Estimated by a model fitted to DFT

When Hf on the Sn sublattice paired with Zn on the Sn sublattice at nearest-neighbour distance in rutile SnO2 is calculated with ML-estimated HSE06, the binding energy (positive if they attract) (Fermi level at mid-gap) is 0.32 eV.
We ran estimated HSE06 on F at an interstitial site adjacent to the Nb-on-Si substitution in diamond cubic Si and found that its charge-conserving binding energy for Nb_Si(+1) + F_i(-1) → Nb_Si–F_i(0) is 1.18 eV.
When the Hf_Ce-Li_Ce pair in fluorite CeO2 is calculated with ML-predicted HSE06, the binding energy (positive if they attract) (between neutral defects) is 0.53 eV.
We ran surrogate HSE06 on the Mn_Hf-Ti_Hf complex in m-HfO2 and found that its binding energy, neutral complex from neutral partners is 0.12 eV.